Estimates, from a fitted model

Columns: ML-estimated elastic stiffness constant C44 [GPa]; ML-estimated enthalpy of formation [eV/atom]
K2Sn4O9 is 44.7, -1.99
ScAsO$_{4}$ (scandium arsenate) is 78, -2.58
Sc$_{0.2}$B$_{0.8}$N is 89, -1.38
Ca5Sb3O12F is 48.8, -2.72
Mo$_{3}$Sb$_{6.4}$Te$_{0.6}$ is 68, -0.13
KRbF2 is 10.7, -2.91
Fe$_{1.34}$Ni$_{2.66}$ is 113, -0.08
Pt0.1Re0.9 is 192, -0.13
RuRbBr$_{4}$ is 5.9, -0.99
Br0.85CuFI0.15 is 7.7, -1.05
In$_{3}$YYb$_{3}$ is 35.3, -0.51
Yb$_{1.7}$La$_{0.3}$Zr$_{2}$O$_{7}$ is 90, -3.78
CsNiHg6S4F7 is 13.4, -1.31
InAsO$_{4}$ (indium(III) arsenate) is 51, -1.69
RbLiNO4 is 8.5, -1.23
cubic Si$_{8}$N$_{7}$ [P4$_{3}$32, No. 212] is 107, -1.06
Be0.142Al0.4544Ga0.4544Cu2.9492 is 73, -0.14
Fe$_{0.76}$Mn$_{0.24}$ is 136, 0.01
Mn$_{0.95}$Al$_{0.05}$F$_{2}$ is 31.9, -3.00
HgSmAs$_{3}$O$_{10}$ is 35.8, -1.78
S5OB2 is 7.5, -0.68
Fe$_{2.925}$Sr$_{0.0607}$Ba$_{0.0203}$Mg$_{0.069}$Al$_{1.9}$Si$_{3}$O$_{12}$ is 91, -2.76
GdKO$_{2}$ is 33.9, -3.00
Ga$_{0.83}$O$_{0.17}$ is 34.0, -0.53
Sn$_{3}$Sr is 22.7, -0.49
Sr(LiO)2 is 58, -2.45
SnW$_{2}$O$_{8}$ is 29.4, -2.11
Al$_{0.64}$Cr$_{0.36}$BO$_{2}$ is 70, -2.55
ErSi$_{2}$ (erbium disilicide) is 44.0, -0.56
Zr0.7Mn0.3 is 33.2, -0.13
YNi2N1.95S0.05C is 68, -0.56
Ba$_{4}$Sb$_{6}$S$_{13}$ is 16.9, -1.06